Machine-learning estimates, not calculations

compound	symmetry	case	method	remark	result
HfO2	-	diffusing Pd interstitials with charge +3, polar orthorhombic	surrogate r2SCAN	-	migration enthalpy 2.49 eV
HfZrO4	Pc	nearest-neighbor pair of a missing oxygen atom and manganese in place of one zirconium atom, an ordered alloy	surrogate HSE06	-	fixed-charge binding energy (q = +4) 0.17 eV
diamond cubic Si	Fd-3m	Pd on Si's site next to Se on Si's site	estimated HSE06	-	association energy for Pd_Si(0) + Se_Si(+1) → Pd_Si–Se_Si(+1) 1.34 eV
4H-SiC	-	Nb on C's site next to interstitial Na	ML-HSE06	shallow levels aren't counted	transition level above valence band (+1/0) 2.45 eV
alpha-quartz GeO2	-	substitutional magnesium on the germanium sublattice beside iron on the germanium site	surrogate HSE06	shallow levels aren't counted	transition level above valence band (0/-1) 2.75 eV
alpha-Al2O3	R-3c	C in place of one O atom paired with a K atom at an interstitial site	ML-HSE06	-	complex binding energy for total charge -1 1.7 eV
zinc-blende InP	F-43m	B at a site normally held by In adjacent to the Zn_In substitutional defect	ML-estimated HSE06	-	binding energy (Fermi level at mid-gap) -0.05 eV
α-quartz SiO2	-	substitutional Li on the Si site and substitutional Ag on the Si site side by side	ML-HSE06	-	binding energy with pair and constituents neutral 3.82 eV
GaN	P63mc	interstitially diffusing Ti in charge state +4, wurtzite	ML-estimated r2SCAN	-	migration energy 1.77 eV
rutile SnO2	-	F on O's site next to Mg on Sn's site	surrogate HSE06	-	charge-conserving binding energy for F_O(+1) + Mg_Sn(0) → F_O–Mg_Sn(+1) 0.86 eV
β-Ga2O3	-	nearest-neighbour configuration of an interstitial Li atom and substitutional Mo on the Ga site	ML-predicted HSE06	-	binding energy (positive if they attract) (Fermi level at the host's own trapped hole's level) -1.01 eV
wurtzite AlN	P63mc	B_Al-Cl_N complex	surrogate HSE06	shallow levels aren't counted	E(+1/0) − E_VBM 4.64 eV